Surrogate-model predictions (not first-principles results).

According to ML-r²SCAN+rVV10, the N_O + O_N antisite pair in C₃H₅NO₂SeZn [P2₁2₁2₁] (charge: 0) has a defect formation energy E_form of a closely spaced antisite pair of 0.97 eV. At the ML-r2SCAN level, the Al_Ga + Ga_Al antisite pair in CdGaAlTe₄ [I4̄] (charge: 0) shows a defect formation energy E_form of a closely spaced antisite pair of 0.06 eV.